Approximate values: calculated results with some random noise added.

When Mg solute in Ru at 550 K is treated with approximate r²SCAN, the GB segregation free energy is -0.78 eV.
The approximate r²SCAN prediction for the energy of segregation from the silicon interior to the interface of Pb in place of Ge or Si at the interface of Si on Si0.75Ge0.25(001) (0.83×10¹⁴ per cm²) (remark: the alloy is an ordered stand-in) is 0.0 eV.
Density functional theory with approximate r2SCAN with HSE06 band edges puts the hole Schottky barrier for a Pd3Tl gate electrode on a-HfO2 (remark: a learned potential made the glass; doubtful) at about 3.24 eV.
The approximate r2SCAN (VASP, on a learned potential's structure, coarse mesh, cutoff ev: 450, semicore: True) value of the segregation energy normalised per defect for the Mo Σ5(210) GB with interstitial O (site 1), interstitial S (site 2) and a vacancy (expanded site) in a 2× supercell is -2.5 eV.
Within approximate HSE06, the complex binding energy (isolated defects minus complex) for neutral pair from neutral constituents for Be on Ga's site next to Be on Ga's site in wurtzite GaN (P63mc) comes to 0.27 eV.
The approximate r²SCAN prediction for the segregation energy normalised per defect of a Σ3(112) grain boundary in Ir with P in hole 1 is about -1.5 eV.
The table lists the approximate HSE06 complex binding energy (isolated defects minus complex) for neutral pair from neutral constituents for the N_{O}-Si_{Al} associate in theta-aluminium oxide (C2/m) as about 4.79 eV.
Approximate HSE06+SOC | Sb at film void site 2 (neighbors Zr ×4, Si ×5) in a-Zr0.50Si0.50/Si contact stack sample #2 | dopant segregation energy referenced to the bulk | about -1.31 eV
Property: transition level (+/−) below Ec; system: the P_{C}-V_{C} associate in 4H-carborundum; approximate HSE06 value: 1.42 eV.
According to approximate HSE06, the double donor level (2+/+) above Ev for the Zr_{Ga}-O_{i} associate in monoclinic gallia equals 0.78 eV.
Evaluating the CBM of PbS relative to Bi2Te3 for Fm-3m PbS(111) on R-3m Bi2Te3(0001) with approximate r2SCAN+rVV10 with HSE06 band edges gives 1.33 eV.
Going by approximate r²SCAN, the 3D migration energy barrier Em for Cl migration by the vacancy mechanism in GeO2 (P42/mnm, rutile, on O's site, paired with a vacancy of O, charge +1) should be about 4.57 eV.
For a Σ13(510) grain boundary in Mo with S for its roomy atom, the segregation energy normalised per defect at the approximate r2SCAN (VASP, on a learned potential's structure, coarse mesh, grain ang: 14, relaxed ang: 10) level of theory is -1.3 eV.
Approximate PBE0 complex binding energy (isolated defects minus complex) for Al_{Zr}× + V_{O}•• ⇌ (Al_{Zr}-V_{O})•• for the Al_{Zr}-V_{O} associate in m-zirconium oxide: 0.9 eV.
For diffusion of Ag-site vanadium via Ag vacancies in fcc elemental silver (Fm-3m), we find the approximate r²SCAN diffusional activation energy to be about 1.08 eV.
For the VBM of InAs0.5P0.5 relative to In0.8125Ga0.1875As for an InAs1−xPx (x = 0.5)/InxGa1−xAs (x = 0.8125) heterostructure on a (001) InAs0.5P0.5 substrate, the approximate HSE06+SOC value is about -0.3 eV.
[approximate r²SCAN] The E_seg,min for Ru solute in Ti at 400 K is about -1.21 eV.
[approximate PBE0] The donor level (+/0) above Ev for N_{O} in alpha-aluminium oxide (R-3c) is 1.73 eV.
